Crystal  Symmetry  System  Functional  Remark  Result
MgSiAsP  I2<sub>1</sub>2<sub>1</sub>2<sub>1</sub>  nitrogen in an interstitial position  an ML model of the study of a defect (r²SCAN, against HSE06's band edges)  further charges may be stable  ΔH<sub>f</sub> of the defect at E<sub>F</sub> = E<sub>VBM</sub> + E<sub>g</sub>/2 in its most favorable growth limit 3.1 eV
Al0.4375Ga0.5625N/Mg0.375Zn0.625O on In0.3125Ga0.6875N(0001)  -  -  ML-HSE06 with spin–orbit coupling  this method failed a lab check  conduction band offset ΔE<sub>c</sub> (positive if lower in Al<sub>0.4375</sub>Ga<sub>0.5625</sub>N) -0.3 eV
B<sub>2</sub>O<sub>3</sub>NH<sub>3</sub>  P1  temp. 300 K  ML-r2SCAN meta-GGA  -  isotopically pure κ<sub>ph</sub> 12 W m-1 K-1
gallium antimonate (GaSbO<sub>4</sub>)  I4<sub>1</sub>md  neutral oxygen-site vacancy, under oxygen-rich conditions  ML-r2SCAN meta-GGA  -  defect formation energy 3.7 eV